MoCo5P in No. 123 was studied in ML-r2SCAN, where its lowest plasmon energy ħω_pl equals 20 eV.
Within ML-r2SCAN+rVV10, Rh4LaSb12 in Im-3 is found to have a lowest plasmon energy ħω_pl of 16 eV.
Within ML-r2SCAN, ZrNiGa in No. 62 is found to have a lowest plasmon energy ħω_pl of 16 eV.
VCrB in No. 62 was studied in ML-r2SCAN, where its lowest plasmon energy ħω_pl equals 22 eV.
MoPdZn in No. 107 was studied in ML-r2SCAN, where its lowest plasmon energy ħω_pl equals 13 eV.
Ca6GeZn5 in No. 65 was studied in ML-r2SCAN, where its lowest plasmon energy ħω_pl equals 11 eV.
Ti5NbRh4 in No. 123 was studied in ML-r2SCAN, where its lowest plasmon energy ħω_pl equals 11 eV.
Within ML-r2SCAN, Mg6Sc6ZnGe in No. 64 is found to have a lowest plasmon energy ħω_pl of 13 eV.
Within ML-r2SCAN, Y10Al16Cu7Ni4 in No. 111 is found to have a lowest plasmon energy ħω_pl of 14 eV.
Within ML-r2SCAN, SSc3Pd4 in No. 123 is found to have a lowest plasmon energy ħω_pl of 11 eV.
BaIn2SnBi2 in No. 139 was studied in ML-r2SCAN+rVV10, where its lowest plasmon energy ħω_pl equals 11 eV.
Within ML-r2SCAN, SrPdGeSn2 in I4mm is found to have a lowest plasmon energy ħω_pl of 13 eV.
BaNiZn2 in No. 63 was studied in ML-r2SCAN, where its lowest plasmon energy ħω_pl equals 10 eV.
Zn8GaAl4 in No. 38 was studied in ML-r2SCAN, where its lowest plasmon energy ħω_pl equals 14 eV.
Within ML-r2SCAN+rVV10, CaCoPdSe3 in No. 162 is found to have a lowest plasmon energy ħω_pl of 17 eV.
Within ML-r2SCAN, TiIrGa in No. 189 is found to have a lowest plasmon energy ħω_pl of 16 eV.
La2Pd3PtSi4 in No. 115 was studied in ML-r2SCAN, where its lowest plasmon energy ħω_pl equals 15 eV.
Within ML-r2SCAN, V5CrCu2 in No. 139 is found to have a lowest plasmon energy ħω_pl of 13 eV.
Ti4MoSe4 in No. 87 was studied in ML-r2SCAN, where its lowest plasmon energy ħω_pl equals 20 eV.
Ba8Sr7CaSi7Ni8As in No. 63 was studied in ML-r2SCAN+rVV10, where its lowest plasmon energy ħω_pl equals 10 eV.
Within ML-r2SCAN, Y4Ni4Al in No. 12 is found to have a lowest plasmon energy ħω_pl of 13 eV.
SrIrIn5 in No. 123 was studied in ML-r2SCAN, where its lowest plasmon energy ħω_pl equals 12 eV.
BaLa2Ti3O9 in P-3m1 was studied in ML-r2SCAN+U, where its lowest plasmon energy ħω_pl equals 2 eV.
Co5Ru6Bi in No. 71 was studied in ML-r2SCAN, where its lowest plasmon energy ħω_pl equals 17 eV.